Surrogate-model predictions

| Crystal | Method | Remark | Result |
|---|---|---|---|
| Os (0001)–MgO (110) interface | ML-estimated r2SCAN+rVV10 | this method failed a lab check: a work of adhesion's change between two substrates | reversible work per unit area to separate the interface into two free surfaces 2.36 J/m² |
| SrF2 (110) (Fm-3m)/CuI (100) (F-43m) interface | ML-estimated r2SCAN+rVV10 | - | work per unit area to separate the interface into two free surfaces 0.33 J/m² |
| Pd3Sn (110) (Pm-3m)/ZnSnP2 (110) (I-42d) interface | ML-estimated r2SCAN+rVV10 | this method failed a lab check: work of separation | work per unit area to separate the interface into two free surfaces 2.31 J/m² |
| Sn (101) (I41/amd)/LaH2 (110) (Fm-3m) interface | ML-estimated r2SCAN+rVV10 | - | work per unit area to separate the interface into two free surfaces 1.35 J/m² |
| HoTl (110) (Pm-3m)/Nb5N6 (0001) (P63/mcm) interface | ML-estimated r2SCAN+rVV10 | - | work per unit area to separate the interface into two free surfaces 2.53 J/m² |
| NbRh3 (100) (Pm-3m)/Zr2Ni (101) (I4/mcm) interface | ML-estimated r2SCAN+rVV10 | - | work per unit area to separate the interface into two free surfaces 4.81 J/m² |
| Mg(0001) on C(0001) (graphite structure) | ML-estimated r2SCAN+rVV10 | this method failed its lab check | reversible work per unit area to separate the interface into two free surfaces 0.27 J/m² |
| FeCo (110) (Pm-3m)/Mo2N (100) (I41/amd) interface | ML-estimated r2SCAN+rVV10 | - | work per unit area to separate the interface into two free surfaces 3.87 J/m² |